# Values estimated by a neural network for materials that may not exist

We ran ML-r²SCAN with HSE06 band edges on a F-for-S substitution in hexagonal gallium sulfide Ga2S3 in P61 (at the allowed chemical potentials that minimize its formation energy) (remark: further charges may be stable) and found that its defect formation energy ΔHD,q (q = 0, EF = EV) is 1.4 eV.
We ran ML-r²SCAN with HSE06 band edges on a Sb-for-Sn substitution in cubic intermetallic ZrNiSn in F-43m (at the allowed chemical potentials that minimize its formation energy) (remark: further charges may be stable) and found that its defect formation energy ΔHD,q (q = 0, EF = EV) is -0.1 eV.
When a Dy-for-Sr substitution in monoclinic Sr2P6O17 in P21 (at the allowed chemical potentials that minimize its formation energy) is calculated with ML-r²SCAN with HSE06 band edges (remark: further charges may be stable), the defect formation energy ΔHD,q (q = 0, EF = EV) is 3.0 eV.
When a Li-for-Be substitution in triclinic Ag2CdBe3Ga2S8 in P1 (at the allowed chemical potentials that minimize its formation energy) is calculated with ML-r²SCAN with HSE06 band edges (remark: further charges may be stable), the defect formation energy ΔHD,q (q = 0, EF = EV) is 1.1 eV.
When I on Se's site in LaPSe3S in P3221 (in the growth that favours it most) is calculated with ML-r²SCAN+rVV10 with HSE06 band edges (remark: further charges may be stable), the defect formation energy ΔHD,q (q = 0, EF = EV) is 1.9 eV.
We ran ML-r²SCAN+rVV10 with HSE06 band edges on an O-for-P substitution in orthorhombic barium indium phosphide Ba2In5P5 in Pnma (at the allowed chemical potentials that minimize its formation energy) (remark: further charges may be stable) and found that its defect formation energy ΔHD,q (q = 0, EF = EV) is 2.2 eV.
When a vacant Te site in cubic Cu3ClTe4 in P-43m (at the allowed chemical potentials that minimize its formation energy) is calculated with ML-r²SCAN+rVV10 with HSE06 band edges (remark: further charges may be stable), the defect formation energy ΔHD,q (q = 0, EF = EV) is 1.5 eV.
When a P-for-S substitution in orthorhombic GeS2 in Ibam (at the allowed chemical potentials that minimize its formation energy) is calculated with ML-r²SCAN+rVV10 with HSE06 band edges (remark: further charges may be stable), the defect formation energy ΔHD,q (q = 0, EF = EV) is 1.5 eV.
We ran ML-r²SCAN+rVV10 with HSE06 band edges on a F-for-Te substitution in tetragonal barium palladium telluride BaPdTe in I41md (at the allowed chemical potentials that minimize its formation energy) (remark: further charges may be stable) and found that its defect formation energy ΔHD,q (q = 0, EF = EV) is 2.8 eV.
We ran ML-r²SCAN with HSE06 band edges on an Al-for-C substitution in tetragonal Ba4C3O10 in I4/mmm (at the allowed chemical potentials that minimize its formation energy) (remark: further charges may be stable) and found that its defect formation energy ΔHD,q (q = 0, EF = EV) is 2.4 eV.
When a Li-for-Zn substitution in monoclinic Zn3SeS2 in Cc (at the allowed chemical potentials that minimize its formation energy) is calculated with ML-r²SCAN with HSE06 band edges (remark: further charges may be stable), the defect formation energy ΔHD,q (q = 0, EF = EV) is 1.2 eV.
When a Pm-for-Zn substitution in cubic cadmium zinc selenide Cd7ZnSe8 in F-43m (at the allowed chemical potentials that minimize its formation energy) is calculated with ML-r²SCAN+rVV10 with HSE06 band edges (remark: further charges may be stable), the defect formation energy ΔHD,q (q = 0, EF = EV) is 1.4 eV.
When a Nb-for-Ti substitution in trigonal titanium sulfide TiS2 in P-3m1 (at the allowed chemical potentials that minimize its formation energy) is calculated with ML-r²SCAN+rVV10 with HSE06 band edges (remark: further charges may be stable), the defect formation energy ΔHD,q (q = 0, EF = EV) is 0.5 eV.
We ran ML-r²SCAN+rVV10 with HSE06 band edges on a B-for-C substitution in monoclinic mercury tin carbide Hg2SnC3 in C2/m (at the allowed chemical potentials that minimize its formation energy) (remark: further charges may be stable) and found that its defect formation energy ΔHD,q (q = 0, EF = EV) is 1.4 eV.
We ran ML-r²SCAN with HSE06 band edges on a vacant Ga site in trigonal lithium gallium oxide LiGaO2 in P-3m1 (at the allowed chemical potentials that minimize its formation energy) (remark: further charges may be stable) and found that its defect formation energy ΔHD,q (q = 0, EF = EV) is 5.7 eV.
We ran ML-r²SCAN+rVV10 with HSE06 band edges on Fe on Al's site in Sr2AlGeP in P21/m (in the growth that favours it most) (remark: further charges may be stable) and found that its defect formation energy ΔHD,q (q = 0, EF = EV) is 1.5 eV.
When H in an interstitial position in titanite-type CaAlSiO4F (at the allowed chemical potentials that minimize its formation energy) is calculated with ML-r²SCAN with HSE06 band edges (remark: further charges may be stable), the defect formation energy ΔHD,q (q = 0, EF = EV) is 3.7 eV.
When a Mn-for-Ni substitution in tetragonal cadmium nickel telluride CdNiTe2 in I-42d (at the allowed chemical potentials that minimize its formation energy) is calculated with ML-r²SCAN+rVV10 with HSE06 band edges (remark: further charges may be stable), the defect formation energy ΔHD,q (q = 0, EF = EV) is 0.3 eV.
We ran ML-r²SCAN with HSE06 band edges on a Cl-for-O substitution in tuite (Ca3(PO4)2) (at the allowed chemical potentials that minimize its formation energy) (remark: further charges may be stable) and found that its defect formation energy ΔHD,q (q = 0, EF = EV) is 4.7 eV.
We ran ML-r²SCAN with HSE06 band edges on an O self-interstitial in rhombohedral aluminum tungsten oxide Al6WO12 in R-3 (at the allowed chemical potentials that minimize its formation energy) (remark: further charges may be stable) and found that its defect formation energy ΔHD,q (q = 0, EF = EV) is 4.0 eV.
We ran ML-r²SCAN with HSE06 band edges on an Al-for-Ga substitution in tetragonal copper gallium sulfide CuGaS2 in I-42d (at the allowed chemical potentials that minimize its formation energy) (remark: further charges may be stable) and found that its defect formation energy ΔHD,q (q = 0, EF = EV) is 0.0 eV.
When a Mg-for-Al substitution in monoclinic calcium aluminum phosphide Ca3Al2P4 in C2/c (at the allowed chemical potentials that minimize its formation energy) is calculated with ML-r²SCAN with HSE06 band edges (remark: further charges may be stable), the defect formation energy ΔHD,q (q = 0, EF = EV) is 1.2 eV.
When a Se-for-S substitution in orthorhombic potassium ruthenium platinum sulfide K4RuPt7S12 in P212121 (at the allowed chemical potentials that minimize its formation energy) is calculated with ML-r²SCAN with HSE06 band edges (remark: further charges may be stable), the defect formation energy ΔHD,q (q = 0, EF = EV) is 0.1 eV.
When a Li-for-Cd substitution in cubic cadmium beryllium telluride Cd3BeTe4 in P-43m (at the allowed chemical potentials that minimize its formation energy) is calculated with ML-r²SCAN+rVV10 with HSE06 band edges (remark: further charges may be stable), the defect formation energy ΔHD,q (q = 0, EF = EV) is 0.8 eV.
When H in an interstitial position in triclinic Ge5Si11 in P1 (at the allowed chemical potentials that minimize its formation energy) is calculated with ML-r²SCAN with HSE06 band edges (remark: further charges may be stable), the defect formation energy ΔHD,q (q = 0, EF = EV) is 2.4 eV.
When a Ti-for-Al substitution in hexagonal strontium aluminum oxide SrAl2O4 in P63 (at the allowed chemical potentials that minimize its formation energy) is calculated with ML-r²SCAN with HSE06 band edges (remark: further charges may be stable), the defect formation energy ΔHD,q (q = 0, EF = EV) is 1.5 eV.
We ran ML-r²SCAN with HSE06 band edges on a Zn-for-In substitution in monoclinic indium aluminum arsenide InAl2As3 in Cc (at the allowed chemical potentials that minimize its formation energy) (remark: further charges may be stable) and found that its defect formation energy ΔHD,q (q = 0, EF = EV) is 0.9 eV.
We ran ML-r²SCAN+rVV10 with HSE06 band edges on H in an interstitial position in rhombohedral hafnium zirconium sulfide Hf3ZrS8 in R-3m (at the allowed chemical potentials that minimize its formation energy) (remark: further charges may be stable) and found that its defect formation energy ΔHD,q (q = 0, EF = EV) is 1.6 eV.
We ran ML-r²SCAN+rVV10 with HSE06 band edges on a vacant Au site in orthorhombic BaLaAuTeS2 in Cmcm (at the allowed chemical potentials that minimize its formation energy) (remark: further charges may be stable) and found that its defect formation energy ΔHD,q (q = 0, EF = EV) is 1.0 eV.
We ran ML-r²SCAN with HSE06 band edges on La on Ba's site in Ba2RuO4 in P21/c (in the growth that favours it most) (remark: further charges may be stable) and found that its defect formation energy ΔHD,q (q = 0, EF = EV) is 0.7 eV.
We ran ML-r²SCAN+rVV10 with HSE06 band edges on a Ta-on-Li antisite in cubic lithium tantalum telluride Li3TaTe4 in P-43m (at the allowed chemical potentials that minimize its formation energy) (remark: further charges may be stable) and found that its defect formation energy ΔHD,q (q = 0, EF = EV) is 2.7 eV.
We ran ML-r²SCAN+rVV10 with HSE06 band edges on a Bi self-interstitial in orthorhombic intermetallic Sr2CaBi2 in Cmc21 (at the allowed chemical potentials that minimize its formation energy) (remark: further charges may be stable) and found that its defect formation energy ΔHD,q (q = 0, EF = EV) is 1.9 eV.